In place of calculations or measurements, all entries below give a machine-learned model's estimate of what the named method would yield. Some random noise has been added.

The pairing energy for neutral pair from neutral constituents (energy cost of separating the pair) that ML-predicted HSE assigns to the (Hfᵢ–Bi_Ge) defect complex in diamond-cubic Ge is 0.7 eV.
The table lists the ML-predicted HSE complex binding energy (energy cost of separating the pair) for neutral pair from neutral constituents for Nb on Ge's site next to Zr on Ge's site in diamond-cubic Ge (Fd-3m) as about 1.9 eV.
For a system consisting of diamond-cubic germanium containing an interstitial Cu atom attached to the dopant-decorated vacancy Te4V, the ML-predicted HSE attachment energy (one extra neutral interstitial joining a neutral cluster, positive if bound) is 1.30 eV.
The ML-predicted HSE value of the binding energy (positive if they attract) (between neutral defects) for the Sc interstitial complexed with S at the Ge position ($\mathrm{Sc_{i}}$–$\mathrm{S_{Ge}}$) in zinc-blende SiGe (alloy in an ordered configuration) is about 1.7 eV.
According to ML-predicted HSE, the binding energy for neutral defects (energy cost of separating the pair) for La on Ge's site next to Mg on Ge's site in zinc-blende SiGe (F-43m, an ordered alloy) equals 1.5 eV.
The value we adopt for the ML-predicted HSE interstitial binding energy (relative to the existing neutral cluster and a distant neutral interstitial, positive if bound) of the complex formed when an extra Fe atom between lattice sites joins the dopant-decorated vacancy SnV in diamond-cubic germanium (Fd-3m, #227) is 3.0 eV.
With exchange and correlation described by ML-predicted HSE, the binding energy (positive if they attract) (between neutral defects) for a nearest-neighbor Se_Si–C_Ge pair in zinc blende GeSi (ordered alloy) is 1.2 eV.
As for a pair made of substitutional hafnium on the silicon site and interstitial oxygen in zinc-blende Si0.5Ge0.5 (ordered alloy structure), the binding energy (neutral pair from neutral constituents, positive means attraction) with ML-predicted HSE comes out at about 1.28 eV.
This section concerns interstitial H next to interstitial Ru in diamond-cubic Ge (Fd-3m), whose complex binding energy (neutral defects, positive = bound) in ML-predicted HSE is 1.71 eV.
Using ML-predicted HSE, we find that the binding energy (positive if they attract) (between neutral defects) for the iron–phosphorus complex (Fe_Si–P_Ge) in zinc-blende Si0.5Ge0.5 (F-43m, chemically ordered alloy) is about 2.10 eV.
Here the E_bind (neutral defects, positive if bound) for the W–Li complex (W_{i}–Li_{i}) in zinc-blende Si0.5Ge0.5 (long-range-ordered alloy) is given by ML-predicted HSE as 0.8 eV.
The binding energy E_b (neutral pair from neutral constituents, positive if bound) obtained with ML-predicted HSE for a defect pair of a Pd interstitial defect and a Ti interstitial defect in diamond cubic Si is 1.1 eV.
[ML-predicted HSE] The binding energy (positive if they attract) (between neutral defects) for the As-Sc pair (As_Si–Scᵢ) in diamond cubic Si (Fd-3m, cubic) is about 0.43 eV.
The ML-predicted HSE value of the interstitial trapping energy (energy before capture minus energy after, neutral charge states throughout) for the complex formed when the H_i defect joins a vacant site bordered by three Mg in substitutional positions in diamond-cubic Ge (Fd-3m) is 2.51 eV.
Evaluating the pairing energy (isolated defects minus complex) for neutral defects for H on Si's site next to interstitial Li in diamond cubic Si (Fd-3m) with ML-predicted HSE gives 1.8 eV.
